# Approximate values from a learned model for known or invented materials (not first-principles results)

crystal & functional & result \\
\hline
F-43m YPtSb(110) on P-4m2 InGaSb2(100) [zincblende (110)] & ML-r2SCAN+rVV10 with HSE06 band edges & valence band lineup (YPtSb measured from InGaSb2) 0.57 eV \\
P63/mmc InSe(0001) on R-3m Ba2NF(01-12), fit 2 & ML-r2SCAN+rVV10 with HSE06 band edges & valence band lineup (InSe measured from Ba2NF) -0.92 eV \\
cubic ZnGa2O4(110)/cubic InP(111)B heterostructure & ML-r2SCAN+rVV10 with HSE06 band edges & valence band lineup (ZnGa2O4 measured from InP) -2.55 eV \\
tetragonal WO3(001)/palmierite-type Sr3V2O8(0001) heterostructure & ML-r2SCAN+rVV10 with HSE06 band edges & valence band lineup (WO3 measured from Sr3V2O8) -1.73 eV \\
orthorhombic Al2TiO5(010)/trigonal La2O2Se(01-11) heterostructure & ML-r2SCAN+rVV10 with HSE06 band edges & valence band lineup (Al2TiO5 measured from La2O2Se) -2.61 eV \\
orthorhombic CaZrO3(001)/monoclinic TaON(100) heterostructure & ML-r2SCAN+rVV10 with HSE06 band edges & valence band lineup (CaZrO3 measured from TaON) -1.47 eV \\
cubic BaO(100)/monoclinic LaTaO4(100) heterostructure & ML-r2SCAN+rVV10 with HSE06 band edges & valence band lineup (BaO measured from LaTaO4) 1.42 eV \\
rhombohedral GeTe(11-20)/cubic Bi2Sn2O7(110) heterostructure & ML-r2SCAN+rVV10 with HSE06 band edges & valence band lineup (GeTe measured from Bi2Sn2O7) 3.01 eV \\